| Formula | Space group | Case | Method | Remark | Result |
|---|---|---|---|---|---|
| a-SnZnWOx (Sn:Zn:W = 53:32:15) | - | - | ML-r2SCAN+rVV10 | a learned potential made the glass | energy of formation from the elements -1.81 eV/atom |
| FeMn3O10P2 | P1 | O self-interstitial (O_i) | ML-HSE06 | further charges may be stable | ε(0/1−) − Ev 1.38 eV |
| Pd(111) on Al-ended Ti2AlN(0001) (211 MAX structure) | - | - | ML-r2SCAN+rVV10 | this method failed a lab check | separation work 4.72 J/m2 |
| MnYbSiO5 | P-1 | (0 0 1)-oriented surface | ML-r2SCAN | - | H adsorption energy (r2SCAN) -1.31 eV |